# ML estimates for possibly hypothetical materials (not first-principles results)

Within ML-r²SCAN+rVV10, amorphous Al67Ti23Hf10 oxide (remark: a learned potential made the glass) is found to have a density of 4.20 g/cm³.

the NbCo₂–AlGaN₂(0001) interface was studied in ML-DFT-r2SCAN, where its interface energy equals 1.56 J/m².

Within ML-DFT-r2SCAN, the (211) surface plane of Ir₇Sc₄P₆ (Im-3m) is found to have a surface energy of 1.42 J/m2.

Within ML-DFT-r2SCAN, the (Cr_Mn + Mn_Cr) defect complex in CrMn₃S₈ (C2) (charge: 0) is found to have an energy to exchange two nearby atoms of -0.09 eV.

Within an ML model of a learned potential, glassy silicon scandium tantalum oxide (Sc/(Si+Sc+Ta) = 0.25, Ta/(Si+Sc+Ta) = 0.24) is found to have a density of 3.86 g/cm³.

Within ML-r²SCAN+rVV10, Ir₂BiTe₂ (P6₃/mmc) is found to have an estimated band gap of 0.00 eV.

Within ML-OFR2, InTa₂N (P6₃/mmc) is found to have an energy of formation of -0.56 eV/atom.

Within ML-r²SCAN+rVV10, the (130) surface plane of LiPtSbV₂ (Cmc2₁) is found to have a work function of 3.84 eV.

Within ML-r²SCAN+rVV10, HgCu₅Ga₁₀Te₄Se₈ (I-42m) is found to have an estimated band gap of 0.00 eV.

Within ML-HSE06 with spin–orbit coupling, Al0.0625Ga0.9375Sb/In0.25Al0.75Sb on AlP0.3125Sb0.6875(001) (remark: this method failed a lab check) is found to have a hole barrier from the first layer into the second of 0.22 eV.

AlAs/Al0.625Ga0.375As on InP(001) was studied in ML-HSE06 with spin–orbit coupling (remark: this method failed a lab check), where its hole barrier from the first layer into the second equals -0.22 eV.

Within ML-DFT-r2SCAN, crystalline Nb₃Hf/a-Al₂O₃, with 7 O/nm² at the interface (remark: a learned potential made the glass; this method failed a lab check) is found to have an effective work function of 3.89 eV.

Within ML-r²SCAN and r²SCAN+rVV10, Y2Al4Hg2Te8S3 (P21) is found to have a static permittivity of 13.0.

Within ML-DFT-r2SCAN, Pu₄F₂Se (R-3m) is found to have a bulk modulus of 61 GPa.

Within ML-DFT-r2SCAN, Rh₅TiMg₄ (P4/mmm) is found to have an energy of formation of -0.62 eV/atom.

Within ML-DFT-r2SCAN, non-crystalline Zr-B-C-Co (17 at.% B, 7 at.% C and 6 at.% Co, balance Zr) (remark: a learned potential made the glass; the modulus is about 15% above a fully relaxed glass's) is found to have a Young's modulus of 96 GPa.

Within ML-r²SCAN+rVV10, glassy HfTiYON (14 at.% Hf, 12.8 at.% Ti, 10.9 at.% Y, 46.7 at.% O and 15.6 at.% N) (remark: a learned potential made the glass) is found to have a Young's modulus of 137 GPa.

Within ML-DFT-r2SCAN, the (Y_Hf + Hf_Y) defect complex in YHf₃ (Pmmn) (charge: 0) is found to have an energy to exchange two nearby atoms of 0.58 eV.

Within ML-r²SCAN with HSE06 band edges, the RhBi₂–ZnO(10-10) interface (remark: this method failed a lab check) is found to have an electron barrier of 0.06 eV.

glassy magnesium lanthanum oxide (La/(Mg+La) = 0.42) was studied in ML-r²SCAN with HSE06's shift (remark: a learned potential made the glass; this method failed a lab check), where its estimated Tauc gap equals 4.96 eV.

The (100) surface of CdSiAsP (Cc) (from the bulk band edges) was studied in ML-r²SCAN+rVV10, where its ionization energy equals 5.49 eV.

Rb2Sr2(CO3)3 (I213) was studied in ML-DFT-r2SCAN, where its mean electron mass equals 0.70 m_e.

glassy AlON (42 at.% Al, 48.2 at.% O and 9.9 at.% N) was studied in ML-DFT-r2SCAN (remark: a learned potential made the glass), where its estimated gap with tail states equals 3.26 eV.

Within ML-DFT-r2SCAN, the Au₂Pb–ZnTe(001) interface is found to have an interface energy of 0.35 J/m².

Within ML-DFT-r2SCAN, largely disordered Tl/a-Al₂O₃ (remark: a learned potential made the glass) is found to have a unrelaxed work of separation of 0.32 J/m².

Within ML-HSE06 with spin–orbit coupling, the Zn₀.₂₅Mg₀.₇₅S₀.₄₃₇₅Te₀.₅₆₂₅/ZnS₀.₁₈₇₅Te₀.₈₁₂₅ heterojunction on a (110) In₀.₁₇Ga₀.₈₃As substrate (remark: this method failed a lab check) is found to have an electron barrier from the first layer into the second of 0.12 eV.

PtRe₆Zn₄Al₃Ti₅Hf (P3m1) was studied in ML-DFT-r2SCAN, where its bulk modulus equals 195 GPa.

Cu₇Si (Fm-3m) was studied in ML-DFT-r2SCAN, where its phonon-limited resistivity at 300 K equals 6.1 μΩ cm.

Within ML-r²SCAN+rVV10 with HSE06 band edges, the Os(0001)/monolayer α-In₂Se₃ (tetrahedral In down) junction (remark: this method failed a lab check) is found to have an electron barrier of 0.13 eV.

Au(001) deposited on C-terminated antiperovskite-type Ti₃AlC(111) was studied in ML-r²SCAN+rVV10 (remark: this method failed a lab check), where its work of separation equals 3.21 J/m².

Within ML-r²SCAN with HSE06 band edges, V_Ca in MgCaAs₂O₇ (P-1) (at the chemical potential limit most favorable to the defect) (remark: further charges may be stable) is found to have a formation energy with Fermi level in mid gap of 2.01 eV.

Naᵢ in CaSe (P4₂/mbc) was studied in an ML model of the study of a defect (r²SCAN, against HSE06's band edges) (remark: further charges may be stable), where its defect's formation energy in mid-gap, under the growth that favours it equals 0.79 eV.